{"compound": "a-LaHfSrOxNy (La:Hf:Sr = 46:43:11, O:N = 50:50)", "method": "ML-r2SCAN+rVV10", "remark": "a learned potential made the glass", "Young's modulus of elasticity [GPa]": 89}
{"compound": "amorphous Hf63Pd37 oxide", "method": "ML-r2SCAN+rVV10", "remark": "a learned potential made the glass", "Young's modulus of elasticity [GPa]": 120}
{"compound": "amorphous Co85B9Cr6", "method": "ML-r²SCAN", "remark": "a learned potential made the glass; the modulus is about 15% above a fully relaxed glass's", "Young's modulus of elasticity [GPa]": 160}
{"compound": "amorphous Mg49H39N12 at 2.311 g/cm³", "method": "ML-r2SCAN+rVV10", "remark": "a learned potential made the glass", "Young's modulus of elasticity [GPa]": 93}